compound & space group & system & theory & remark & result \\
\hline
Al$_{2}$O$_{3}$(100) (C2/m) with a HfZrO$_{4}$(001) (P2$_{1}$) [ferroelectric hafnia (100)] overlayer & - & - & ML-r²SCAN+rVV10 & this method failed a lab check & W$_{sep}$ 1.5 J/m^2 \\
Bi & R$\bar{3}$m, rhombohedral & Ba at infinite dilution & ML-r²SCAN+rVV10 & - & enthalpy of dissolution of the solute from its elemental form -1.3 eV \\
InAu$_{2}$Tm$_{2}$ & P4/mbm, tetragonal & Au–In exchange defect, charge: 0 & ML-r²SCAN & - & defect formation energy E$_{form}$ of a closely spaced antisite pair 1.2 eV \\
Mo$_{3}$MgO$_{10}$ & P2$_{1}$/c, monoclinic & - & ML-r²SCAN+U & - & ε(0) 15 \\
Pt(111) in contact with BaO-terminated BaZrO$_{3}$(001) & - & - & ML-r²SCAN+rVV10 & this method failed a lab check & W$_{sep}$ 1.0 J/m^2 \\
amorphous Sb35Te23S29Ga13 & - & - & ML-r²SCAN+rVV10 & a learned potential made the glass & formation energy E$_{f}$ -0.2 eV/atom \\
HfLaN$_{2}$(10$\bar{1}$3) & P6$_{3}$/mmc, hexagonal & - & ML-RPBE & - & H adsorption energy (RPBE) -0.9 eV \\
Mn$_{2}$LiSbO$_{6}$ & R3, rhombohedral & - & ML-r²SCAN+U & - & average electron effective mass 1.9 m_e \\